To the reader: each result here is what a machine-learned model estimates the named functional would give, not a calculation or measurement. Some random noise has been added.

For reference, the ML-HSE06 pair stabilization energy (energy saved by combining two neutral defects into a neutral complex) for one Zn atom in an interstitial position immediately neighbouring S at an interstitial site in germanium is about 0.92 eV.
With ML-HSE06, the neutral complex binding energy for BeO with Si at a site normally held by O sitting right next to a single Cu interstitial is 4.8 eV.
The ML-r2SCAN+rVV10 functional places the work of separation (relaxed, with the impurity staying on whichever surface gives the lower energy) for a layer of Ru(0001) on a substrate of rutile-type TiO2(110) with 7.8e14 C atoms per square centimetre sandwiched between them (remark: this method failed a lab check: a work of adhesion's change between two substrates) at about 1.4 J/m².
Result for the Au(111)/ζ-Fe2N-type W2C(111) boundary decorated with 10.2 atoms of F per square nanometre (remark: not checked against measurements), ML-r2SCAN level, work of separation (relaxed separated slabs minus the joined interface, per unit area, with the impurity on its preferred side): 0.1 J/m².
What does ML-r2SCAN+rVV10 give for the relaxed work of separation (cost per unit area of detaching the film, with the impurity on the more favourable face) of Al3Sc(111) on PtCoO2(01-12) (delafossite structure) with O at a dose of 1.1e15 cm^-2 trapped beneath the film (remark: this method has passed no lab check, and failed one on pairs that react)? 2.11 J/m2.
Entry for one Mo atom in an interstitial position located at the Si(001)/NbGe2 (CrSi2 type) boundary (remark: an idealized interface): ML-r2SCAN segregation energy per atom (most stable interface position minus a position inside the semiconductor) = about -1.9 eV.
Entry for the Ag-on-Zn substitution and an extra S atom between lattice sites on neighbouring sites in ZnS (F-43m): ML-HSE06 neutral binding energy (referenced to the two isolated neutral defects, positive if pairing is favoured) = 0.7 eV.
For Ti5Si3(10-10) (Mn5Si3 structure) coated with V(110), with a sheet density of 2.6e14 F atoms per cm² at the boundary (remark: not checked against measurements), we find the ML-r2SCAN relaxed film-substrate work of separation to be 3.70 J/m2.
For the binding energy (neutral pair relative to its separate neutral parts, positive if bound) of silicon with W substituting for Si sitting right next to Cu on the Si sublattice, ML-HSE06 yields 0.9 eV.
In ML-HSE06, the neutral binding energy (referenced to the two isolated neutral defects, positive if pairing is favoured) associated with the Bi-on-N substitution and interstitial W side by side in wurtzite AlN is 1.3 eV.
Going by ML-r2SCAN, the work of separation (relaxed, with the impurity staying on whichever surface gives the lower energy) for the TiN(001)/polar orthorhombic hafnia-type HfO2(100) boundary decorated with a sheet density of 7.1e14 F atoms per cm² (remark: not checked against measurements) should be about 0.8 J/m2.
